Properties predicted by machine learning for real and hypothetical materials (not simulated directly):

Crystal & Symmetry & Method & Constant-volume specific heat capacity at 298 K [J/g·K] \\
\hline
As1 O4 Sb1 & Cmcm, No. 63 & ML-r2SCAN+U & 0.434 \\
TaGe4Mo2Br6O6 & P42nm & ML-r2SCAN+U & 0.329 \\
Cd4 Pb4 S1 Se7 & C222$_{1}$, No. 20 & ML-r2SCAN+rVV10 & 0.209 \\
Ag4Ga3Si3O12Br & P-43n & ML-r2SCAN & 0.425 \\
Ag1 Bi2 Cu1 Mg2 S8 & P3, No. 143 & ML-r2SCAN & 0.359 \\
CsTbBeSe3 & Cmcm & ML-r2SCAN+rVV10 & 0.255 \\
InSnAsTe & P3m1 & ML-r2SCAN+rVV10 & 0.221 \\
Y4ScAg5 & P4/mmm & ML-r2SCAN & 0.260 \\